Estimated by a model fitted to DFT

formula; symmetry; system; theory; remark; result
baddeleyite-type HfO2; -; Fe at the Hf position neighboring Mg at the Hf position; ML-DFT-HSE06; shallow levels aren't counted; charge-state transition level (0/−) referenced to the VBM 1.13 eV
m-ZrO2; -; interstitial F atom neighboring an interstitial Ni atom; estimated DFT-HSE06; shallow levels aren't counted; charge-state transition level (0/−) under the CBM 1.82 eV
zinc-blende SiGe; F-43m; C on Ge's site next to P on Ge's site, an ordered alloy; ML-DFT-HSE06; shallow levels aren't counted; charge-state transition level (+/0) under the CBM 0.09 eV
α-quartz SiO2; P3221; diffusion of O-site As via O vacancies, singly positive; ML-estimated DFT-r2SCAN; -; migration barrier 3.93 eV
rutile GeO2; -; Ca at the Ge position neighboring an interstitial Cu atom; ML-DFT-HSE06; -; E_bind (positive if bound) for Ca_Ge′′ + Cu_i^{•} ⇌ (Ca_Ge–Cu_i)′ 1.25 eV
zinc-blende GaSb; F-43m; diffusion of Ga-site Sr via Ga vacancies, doubly positive; ML-predicted DFT-r2SCAN; -; migration barrier 1.98 eV
rutile SnO2; P42/mnm; Cu on Sn's site next to Te on O's site; estimated DFT-HSE06; -; E_bind (positive if bound) for Cu_Sn′ + Te_O^{×} ⇌ (Cu_Sn–Te_O)′ 2.81 eV
HfSiO4; I41/amd; Mg at the Hf position neighboring Ta at the Hf position; ML-DFT-HSE06; shallow levels aren't counted; charge-state transition level (+/0) referenced to the VBM 0.7 eV